Estimated by a model fitted to DFT

ML-estimated r²SCAN+rVV10 predicts that a TiSi₂(001) (Fddd)/RbHoSe₂(101̄4) (R3̄m) junction (remark: this method failed a lab check: work of separation) has a work of separation of 0.85 J/m².